Estimates from a network trained on simulations for known or invented materials (not simulated directly)

AuHSe2 (space group I-42m)
functional: ML-HSE
electronic polarisability: 14.5 Å³ per formula unit

LiScTiO4 (space group Pnma)
functional: ML-HSE
electronic polarisability: 8.9 Å³ per formula unit